Machine-learning estimates, not calculations

The Ba_Al-V_O complex in alpha-Al2O3 was studied in ML-predicted HSE06, where its complex binding energy, Ba_Al(-1) + v_O(-1) → Ba_Al–v_O(-2) equals 1.55 eV.
Mo occupying one W site adjacent to Mo occupying one W site in bulk 2H-WSe2 was studied in estimated HSE06, where its binding energy at E_F = the conduction band's bottom equals -0.16 eV.